Rough figures, taken from calculations and perturbed at random.

Checked the approximate HSE06 highest saddle-point energy for solute jumps for vacancy-assisted diffusion of substitutional Ca on Sc sites in bixbyite Sc$_2$O$_3$ (Ia$\bar{3}$, no. 206, charge state -4) (remark: The guest and the vacancy have formal charges of one sign, so they may repel, and be kept together only by the definition) and got 2.04 eV.
Method: approximate HSE06; property: highest saddle-point energy for solute jumps; structure: vacancy-assisted diffusion of substitutional Sc on Y sites in rhombohedral YOF (R$\bar{3}$m, no. 166, charge state -3); value: 2.60 eV.
Entry for vacancy-assisted diffusion of substitutional Al on Ga sites in wurtzite GaN (P6$_3$mc, no. 186, charge state -3): approximate r2SCAN highest saddle-point energy for solute jumps = 1.72 eV.
For reference, the approximate r2SCAN highest saddle-point energy for solute jumps for vacancy-assisted diffusion of substitutional Fe on La sites in hexagonal La$_2$O$_3$ (P$\bar{3}$m1, no. 164, charge state -3, unpaired electrons: 5) is 1.53 eV.
In the approximate HSE06 description of Sb migration by the vacancy mechanism in SiC (P63mc, 4H, on Si's site, paired with a vacancy of Si, charge -2, unpaired electrons: 1), the highest saddle-point energy for solute jumps is 1.65 eV.
Going by approximate r2SCAN, the highest saddle-point energy for solute jumps for Ta migration by the vacancy mechanism in Ti (P63/mmc, hcp, on Ti's site, paired with a vacancy of Ti) should be 0.37 eV.
In the approximate HSE06 description of Mg migration by the vacancy mechanism in ZnSe (F-43m, zinc-blende, on Zn's site, paired with a vacancy of Zn, charge -2), the highest saddle-point energy for solute jumps is about 0.71 eV.
Note on Ga migration by the vacancy mechanism in BeO (P63mc, wurtzite, on Be's site, paired with a vacancy of Be, charge -1): highest saddle-point energy for solute jumps with approximate r2SCAN is about 0.8 eV.
Note that the approximate r2SCAN highest saddle-point energy for solute jumps for Na migration by the vacancy mechanism in MgO (Fm-3m, rock-salt, on Mg's site, paired with a vacancy of Mg, charge -3) (remark: The guest and the vacancy have formal charges of one sign, so they may repel, and be kept together only by the definition) is 1.57 eV.
Using approximate r2SCAN, we find that the highest saddle-point energy for solute jumps for vacancy-assisted diffusion of substitutional Au on Cu sites in fcc Cu (Fm$\bar{3}$m, no. 225) is about 1.1 eV.
Modelling vacancy-assisted diffusion of substitutional Sn on Ga sites in β-Ga$_2$O$_3$ (C2/m, no. 12, charge state -2) (remark: r2SCAN's barrier changed by -0.33 eV from the smaller supercell to the larger, so it may not be converged in the cell's size) with approximate r2SCAN, one finds that the highest saddle-point energy for solute jumps is 2.7 eV.
